ML-DFT (r2SCAN) predicts that BFe<sub>4</sub>Sn<sub>2</sub> (I4/mcm) has a resistivity ρ at 300 K of 50 uOhm cm. ML-r2SCAN+rVV10 with HSE06 band edges gives the half-Heusler LiAlSi(110)/rock-salt NiO(100) heterojunction a VBM of LiAlSi relative to NiO of 2.19 eV. ML-r2SCAN+rVV10 predicts that B<sub>4</sub>BaO<sub>7</sub> (Pmn2<sub>1</sub>) has a bulk modulus K of 163 GPa. ML-DFT (r2SCAN) predicts that Mg3Rh2Cu (P4/mmm) has a resistivity ρ at 300 K of 5.3 uOhm cm. ML-HSE06 with spin–orbit coupling gives the InAlAs (In content 50%)/AlGaSb (Al content 25%) interface, coherently strained to (001)-oriented InP (remark: this method failed a lab check) a CBM of Al<sub>0.25</sub>Ga<sub>0.75</sub>Sb relative to In<sub>0.5</sub>Al<sub>0.5</sub>As of 0.42 eV. ML-PBEsol with spin–orbit coupling gives Ba<sub>2</sub>Mg<sub>8</sub>Ni<sub>4</sub>Sn<sub>5</sub> (P4mm) a resistivity ρ at 300 K of 37.2 uOhm cm. ML-DFT (r2SCAN) predicts that Ga<sub>6</sub>MgSn (Amm2) has a bulk modulus K of 55 GPa. ML-DFT (r2SCAN) gives the (010) surface of Rb16K7CuRh8Cl48 (Cm) an E<sub>surf</sub> of 0.18 J/m^2.